At the ML-r²SCAN+U level, MnTaO3 (R-3) shows a bulk modulus of 168 GPa. At the ML-DFT-r2SCAN level, Ba2SrAg (Cmcm) shows a bulk modulus of 13 GPa. At the ML-r²SCAN+rVV10 level, Nb4GeB2As (P-6m2) shows a bulk modulus of 198 GPa. According to ML-DFT-r2SCAN, CaTe2O5 (P21/c) has a bulk modulus of 30 GPa. According to ML-DFT-r2SCAN, K2Mg3Ge2O8 (Aea2) has a bulk modulus of 64 GPa. According to ML-DFT-r2SCAN, AgTaO3 (Cmmm) has a bulk modulus of 192 GPa. At the ML-DFT-r2SCAN level, Mo2O4(P2O7) (Pnma) shows a bulk modulus of 43 GPa. At the ML-DFT-r2SCAN level, Ni4As3Se5 (R3) shows a bulk modulus of 97 GPa. According to ML-DFT-r2SCAN, Co3Be2P2 (F-43m) has a bulk modulus of 204 GPa. According to ML-DFT-r2SCAN, Dy3U2Ru4 (C2/m) has a bulk modulus of 109 GPa. At the ML-DFT-PBEsol level, TiMn2 (C2/m) shows a bulk modulus of 224 GPa. At the ML-r²SCAN+rVV10 level, MgTl4Pd2Br6Cl4 (Cmc21) shows a bulk modulus of 20 GPa.